A fitted model's guesses (not simulated directly):

ML-HSE06 on a learned potential's paths gives Sr migration by the interstitial mechanism in SrSiO3 (C2/c) (charge: 2, path: the easiest) a diffusion energy barrier of 1.1 eV.

ML-r2SCAN+U predicts that Co1 Gd1 O3 (R-3c) has a static dielectric constant of 26.

ML-r2SCAN+rVV10 with HSE06 band edges predicts that PbZrO3(001) [Pbam]/LaNbO4(22-1) [C2/c] has an Ev(PbZrO3) - Ev(LaNbO4) of 1.2 eV.

ML-r2SCAN with HSE06 band edges gives the F-terminated diamond(001)–NbPt2 interface (remark: this method failed a lab check) a Schottky barrier to the conduction band of 1.0 eV.

ML-r2SCAN+rVV10 with HSE06 band edges gives a film of TiGe2(010) [Fddd] on Si3N4(10-10) [P63/m] (remark: this method failed a lab check) a Schottky barrier to the conduction band of 3.6 eV.

ML-r2SCAN+U and HSE06 predicts that Ce1 F6 Rb3 (Fm-3m) has a static dielectric constant of 7.

ML-r²SCAN gives Si0.6La0.2Al0.2O1.643N0.105 glass (remark: a learned potential made the glass) a formation energy per atom (ΔEf) of -3.0 eV per atom.

ML-r2SCAN+rVV10 predicts that amorphous Al95Mg5 oxynitride with 15% N (remark: a learned potential made the glass) has a formation energy per atom (E_form) of -2.9 eV per atom.

ML-r2SCAN+rVV10 predicts that C17H13FN2OS (P-1) has a formation energy per atom of -0.1 eV per atom.

ML-HSE06 predicts that Ge30Sb16Te44S10 glass (remark: a learned potential made the glass) has an estimated electronic band gap ignoring tail states of 1.3 eV.

ML-HSE06 predicts that a zirconium substitutional on lanthanum in As1 La1 Se1 Sr1 (R3m) (remark: further charges may be stable) has a transition level ε(1+/0) measured from the VBM of 1.3 eV.

ML-r²SCAN gives the Ba6 N8 Ta1(311) surface (Fm-3m) a surface energy σ of 0.5 J/m^2.